Estimates, from a fitted model

# ML-estimated Debye temperature [K]; ML-estimated point of fusion [kelvins]; ML-estimated enthalpy of formation [eV atom⁻¹]; ML-estimated polycrystalline bulk modulus [gigapascals]
S$_4$Fe$_2$As$_3$O$_{12}$ = 329 780 -1.27 41
Co$_2$CuSe$_4$ = 254 1118 -0.38 100
NiYP$_5$ = 495 1396 -0.69 110
Gd0.75Pm0.25 [Im-3m] = 167 1404 -0.07 34
Fe6DySi6 = 606 1645 -0.46 180
Ge$_2$S = 274 864 -0.24 34
NI$_3$ = 102 306 0.35 8
HScSe = 443 1624 -1.36 90